Surrogate-model predictions

formula  method  remark  work of separation [J/m²]
ZrSiO4(110) [I41/amd] on top of KCl(100) [Fm-3m]  ML-estimated r²SCAN+rVV10  -  0.39
Al(111) [Fm-3m] on top of Rb2S(111) [Fm-3m]  ML-estimated r²SCAN+rVV10  this method failed a lab check: work of separation  0.27
Pm-3m SmRh(110) on Pbam Ca2SnO4(101)  ML-estimated r²SCAN+rVV10  this method failed a lab check: work of separation  1.85
BaSnO3(110) [Pm-3m] on top of Ca2SnO4(010) [Pbam]  ML-estimated r²SCAN+rVV10  -  1.87
I4/mmm TaNi2(001) on C2/m TiO(20-1)  ML-estimated r²SCAN+rVV10  -  3.15
Fm-3m NbN(100) on I4/mcm Mo5Si3(101)  ML-estimated r²SCAN+rVV10  -  2.69
V3Si(100) [Pm-3n] on top of MgO(100) [Fm-3m]  ML-estimated r²SCAN+rVV10  this method failed a lab check: work of separation  1.2
HoTe(100) [Fm-3m] on top of TiSe2(0001) [P-3m1]  ML-estimated r²SCAN+rVV10  -  0.91
AuSn4(001) [Ccce] on top of Hf3Al3C5(0001) [P63/mmc]  ML-estimated r²SCAN+rVV10  -  1.92
P-3m1 Cs2PtC2(10-10) on P-3m1 CaZn2P2(10-11)  ML-estimated r²SCAN+rVV10  -  0.28
film of Cr(110) on PbO(001) (litharge structure)  ML-estimated r²SCAN+rVV10  this method failed a lab check: a work of adhesion's change between two substrates  0.82
SrCaSi(001) [Pnma] on top of ZnSnF6(01-12) [R-3]  ML-estimated r²SCAN+rVV10  -  2.1
MgPd(110) [Pm-3m] on top of AlTaO4(001) [Pbcn]  ML-estimated r²SCAN+rVV10  this method failed a lab check: work of separation  1.24
ZrRu(111) [Pm-3m] on top of TaSi2(0001) [P6422]  ML-estimated r²SCAN+rVV10  -  4.92
Ta2Ni(110) [I4/mcm] on top of NiSi2(111) [Fm-3m]  ML-estimated r²SCAN+rVV10  -  4.47
La2BiO2(103) [I4/mmm] on top of V3B4(001) [Immm]  ML-estimated r²SCAN+rVV10  -  2.14
I4/mmm TiAl3(001) on R-3m CaCN2(01-12)  ML-estimated r²SCAN+rVV10  this method failed a lab check: work of separation  0.85
WC(10-10) [P-6m2] on top of Nb2AlC(10-10) [P63/mmc]  ML-estimated r²SCAN+rVV10  -  3.05
Fm-3m Na2Se(110) on R-3m AgInO2(01-12)  ML-estimated r²SCAN+rVV10  -  0.92
film of Ir(111) on TaN-ended TaN(11−21) (ε-TaN structure)  ML-estimated r²SCAN+rVV10  this method has passed no lab check, and failed one on pairs that react  3.79
Ni3P(101) [I-4] on top of In(101) [I4/mmm]  ML-estimated r²SCAN+rVV10  -  2.31
GdScO3(001) [Pnma] on top of AlInAs2(100) [P-4m2] [zincblende (110)]  ML-estimated r²SCAN+rVV10  -  1.96
Pnnm CuSe2(101) on Pm-3m TmIn3(100)  ML-estimated r²SCAN+rVV10  -  2.14
Rh(100) [Fm-3m] on top of ZrGe2(001) [Cmcm]  ML-estimated r²SCAN+rVV10  -  4.31
RuB2(100) [Pmmn] on top of MgB2(10-10) [P6/mmm]  ML-estimated r²SCAN+rVV10  -  3.72
PdF4(100) [Fdd2] on top of LaBr3(10-10) [P63/m]  ML-estimated r²SCAN+rVV10  -  1
P6/mmm MgB2(0001) on P-6m2 MoP(10-10)  ML-estimated r²SCAN+rVV10  -  2.89
Ti(10-10) [P63/mmc] on top of CuAl2(101) [I4/mcm]  ML-estimated r²SCAN+rVV10  -  3.75
Sr3SnO(100) [Pm-3m] on top of NbP(001) [I41md]  ML-estimated r²SCAN+rVV10  -  2.14
Pt2Ge3(201) [Pnma] on top of LaH2(110) [Fm-3m]  ML-estimated r²SCAN+rVV10  -  1.93
P-4m2 InGaAs2(112) [zincblende (110)] on P-43n Ag3PO4(110)  ML-estimated r²SCAN+rVV10  -  1.12
Pb2ZrTiO6(110) [I4mm] [perovskite (100)] on top of Rb2O(111) [Fm-3m]  ML-estimated r²SCAN+rVV10  -  1.11